ML-r²SCAN+rVV10 gives 1L-MoSi₂N₄ in contact with zirconium ditelluride an energy per unit area to separate the interface into unrelaxed slabs of 0.3 J/m2.
ML-r²SCAN+rVV10 gives amorphous Hf82Mg18 oxynitride with 45% N (remark: a learned potential made the glass) a Young's modulus (Y) of 159 GPa.